# Learned estimates of DFT results for materials that may not exist (not calculations)

## cubic PbTe (100)/monoclinic Ba2Bi2O5 (011) interface
ML-r²SCAN+rVV10 results
interface dipole: 1.8 eV

## orthorhombic Ru2Si (001)/orthorhombic AlInN2 (100) [wurtzite (11-20)] interface
ML-r²SCAN+rVV10 results
interface dipole: 0.6 eV

## P63mc ZnS(0001)A [4H polytype] on P63/mmc MoTe2(0001)
ML-r²SCAN+rVV10 results
interface dipole: 0.0 eV

## I4/mmm Rb2HgO2(001) on F-43m AlP(110)
ML-r²SCAN+rVV10 results
interface dipole: -1.5 eV

## orthorhombic PdF4 (110)/InSe (0001) (P-6m2) interface
ML-r²SCAN+rVV10 results
interface dipole: 3.4 eV

## orthorhombic Na2PtO2 (001)/trigonal Ge2Sb2Te5 (0001) interface
ML-r²SCAN+rVV10 results
interface dipole: -1.5 eV

## tetragonal NbAs (103)/zinc-blende BN (110) interface
ML-r²SCAN+rVV10 results
interface dipole: -0.4 eV

## Fd-3m Ge(100) on Fm-3m K2Se(110), fit 2
ML-r²SCAN+rVV10 results
interface dipole: 2.3 eV

## rhombohedral KBrO3 (11-20)/rhombohedral RbYS2 (0001) interface, fit 2
ML-r²SCAN+rVV10 results
interface dipole: 1.9 eV

## R-3m Bi2Te3(0001) on F-43m InP(111)B, fit 2
ML-r²SCAN+rVV10 results
interface dipole: -0.4 eV

## fcc Ni (110)/monoclinic ScTaO4 (110) interface
ML-r²SCAN+rVV10 results
interface dipole: 0.2 eV

## cubic BaO (100)/orthorhombic TaVO5 (100) interface
ML-r²SCAN+rVV10 results
interface dipole: -2.7 eV

## trigonal Li2ZrF6 (10-11)/tetragonal Sr2TiO4 (110) interface
ML-r²SCAN+rVV10 results
interface dipole: 0.9 eV

## R-3m Ba2NF(10-14) on P-4m2 CdZnTe2(100) [zincblende (110)]
ML-r²SCAN+rVV10 results
interface dipole: -2.4 eV

## hexagonal MoN (10-10)/rhombohedral Ca2AsI (10-14) interface
ML-r²SCAN+rVV10 results
interface dipole: 1.3 eV

## body-centered cubic Na (110)/tetragonal CuBSe2 (101) interface
ML-r²SCAN+rVV10 results
interface dipole: -1.3 eV

## Pm-3n Nb3Ge(110) on R-3m CsICl2(11-20)
ML-r²SCAN+rVV10 results
interface dipole: -1.2 eV

## FeB-type TiB (101)/rhombohedral Ge4As2Te7 (0001) interface
ML-r²SCAN+rVV10 results
interface dipole: -0.7 eV

## FeB-type ZrGe (010)/tetragonal ZnGa2S4 (100) interface
ML-r²SCAN+rVV10 results
interface dipole: -1.7 eV

## tetragonal Ti5Si4 (001)/trigonal Pr2O3 (0001) interface, fit 3
ML-r²SCAN+rVV10 results
interface dipole: 1.0 eV

## B1 NdS (100)/orthorhombic Ca2Ge (100) interface
ML-r²SCAN+rVV10 results
interface dipole: 0.2 eV

## cubic TaN (100)/TiO2 (100) (P4_2/mnm) interface
ML-r²SCAN+rVV10 results
interface dipole: -2.4 eV

## P-3m1 SrMg2N2(0001) on R-3 NaBiO3(0001)
ML-r²SCAN+rVV10 results
interface dipole: -0.2 eV

## anti-K2NiF4-type Ca4Bi2O (001)/spinel ZnRh2O4 (110) interface
ML-r²SCAN+rVV10 results
interface dipole: -1.1 eV

## trigonal Si3N4 (10-10)/cubic RuSi (100) interface
ML-r²SCAN+rVV10 results
interface dipole: 0.5 eV

## cubic Y3Al5O12 (110)/cubic CaS (100) interface
ML-r²SCAN+rVV10 results
interface dipole: -0.6 eV

## Fm-3m SrTe(100) on C2/m Sb2AsS2(20-1)
ML-r²SCAN+rVV10 results
interface dipole: -0.3 eV

## Cmcm Hf3AlN(021) on I4mm Pb2ZrTiO6(110) [perovskite (100)]
ML-r²SCAN+rVV10 results
interface dipole: 1.3 eV

## rhombohedral CaPtF6 (01-12)/trigonal ThCu2P2 (10-11) interface
ML-r²SCAN+rVV10 results
interface dipole: 1.3 eV

## cubic ScAs (100)/tetragonal Cu2CdSiTe4 (103) interface
ML-r²SCAN+rVV10 results
interface dipole: -0.4 eV

## I-42d ZnSiAs2(110) on Ia-3 Dy2O3(110)
ML-r²SCAN+rVV10 results
interface dipole: 2.7 eV

## R-3m Bi2GeTe4(0001) on F-43m ZnSe(110)
ML-r²SCAN+rVV10 results
interface dipole: -0.2 eV